Estimates from a network trained on simulations for real and hypothetical materials (not calculations):

Task: estimate the ML-r²SCAN result for amorphous Si29.6Ta4.8Y2.6O38.4N24.5 (remark: a learned potential made the glass).
Answer: predicted gap with tail states 2.54 eV

Task: estimate the ML-r2SCAN+rVV10 result for Ba4Ge2TeS7 (R3m, #160).
Answer: hole mass 1.46 m_e

Q: What does ML-HSE give for Ti3P4O16 (I-43m, #217)?
A: The predicted band gap is 4.72 eV.

Q: What does ML-r2SCAN+rVV10 give for amorphous Co60La16Ti13Zn11 oxide (remark: a learned potential made the glass)?
A: The Young's modulus is 97 GPa.

Q: What does ML-r2SCAN+rVV10 and HSE06 give for Co(CF4N2Ga)2(GaCN)2 (P-1, #2)?
A: The electronic permittivity is 2.69.

Q: What does ML-GGA-PBEsol give for Zr2SnO2 (I4/mmm, #139)?
A: The formation energy is -2.23 eV/atom.

Q: What does ML-r2SCAN with HSE06 band edges give for a PdAs2 contact to ZnO(10-10) (remark: this method failed a lab check)?
A: The electron barrier is 0.27 eV.

Q: What does ML-r2SCAN+rVV10 with HSE06 band edges give for La(001) on a litharge-type PbO(001) substrate?
A: The electron barrier is 0.18 eV.

Q: What does ML-r²SCAN give for Zr3W4C7 (R-3m, #166)?
A: The shear modulus is 221 GPa.

Q: What does ML-r²SCAN give for ZnGeF4 (Pnma, #62)?
A: The static dielectric constant is 13.4.

Q: What does ML-HSE give for BaLa2Sn2O7 (I4/mmm)?
A: The predicted band gap is 0.22 eV.

Q: What does ML-r²SCAN give for the (100) surface plane of ordered Zr0.5Ti0.5Rh2 (F-43m, #216)?
A: The surface energy is 2.10 J/m2.